Values estimated by a neural network for real and hypothetical materials:

HfPd2Au (space group I4/mmm) / ML-DFT-r2SCAN / formation enthalpy -0.8 eV/atom
Pt<sub>3</sub>Zn/a-SiO<sub>2</sub> interface / ML-DFT-r2SCAN (remark: a learned potential made the glass; this method failed a lab check) / gate electrode EWF 4.7 eV